Estimated by a model fitted to DFT

Q: What does ML-estimated HSE give for Re on Ga's site next to Sn on In's site in InGaZnO4 (P2/m) (an ordered alloy) (remark: shallow levels aren't counted)?
A: The E(+/2+) - E_VBM is 2.58 eV.